Machine-learning estimates, not calculations

ML-r2SCAN+rVV10 run on Zr₂Si(001) [I4/mcm]/HfGeO₄(001) [I4₁/a] stack (remark: this method failed a lab check: work of separation) finished: work of separation (WoS) = 3.23 J m-2
ML-r2SCAN+rVV10 run on Ta₂C(011̄1) [P3̄m1]/Rh₂P(110) [Fm3̄m] stack finished: work of separation (WoS) = 3.86 J m-2
ML-r2SCAN+rVV10 run on Pbam Bi2Al4O9(010) on R-3c InF3(01-12) finished: work of separation (WoS) = 0.25 J m-2
ML-r2SCAN+rVV10 run on RbGeI₃(100) [Pm3̄m]/Ba₃In₂O₆(001) [I4/mmm] stack finished: work of separation (WoS) = 0.56 J m-2
ML-r2SCAN+rVV10 run on CuZn(110) on Mo-ended MoB2(0001) (rhombohedral MoB2 structure) (remark: this method has passed no lab check, and failed one on pairs that react) finished: interfacial cleavage energy = 3.91 J m-2
ML-r2SCAN+rVV10 run on NiFe₂O₄(100) [Imma] [spinel (110)]/PbS(110) [Fm3̄m] stack finished: work of separation (WoS) = 0.9 J m-2
ML-r2SCAN+rVV10 run on Zn(0001) [P6₃/mmc]/HfMo₂(110) [Fd3̄m] stack finished: work of separation (WoS) = 3.35 J m-2
ML-r2SCAN+rVV10 run on NbIr(110) [P4/mmm]/Nb₆C₅(021) [C2/m] stack finished: work of separation (WoS) = 4.55 J m-2
ML-r2SCAN+rVV10 run on Pt(111) [Fm3̄m]/YCuS₂(100) [Pnma] stack (remark: this method failed a lab check: work of separation) finished: work of separation (WoS) = 1.87 J m-2
ML-r2SCAN+rVV10 run on Fm-3m InTe(111) on Pm-3m LuMg(110) finished: work of separation (WoS) = 1.95 J m-2
ML-r2SCAN+rVV10 run on Rb₂P₃(111) [Fmmm]/C(111) [Fd3̄m] stack finished: work of separation (WoS) = 1.6 J m-2
ML-r2SCAN+rVV10 run on CdSiAs₂(101) [I4̄2d]/SrF₂(110) [Fm3̄m] stack finished: work of separation (WoS) = 0.34 J m-2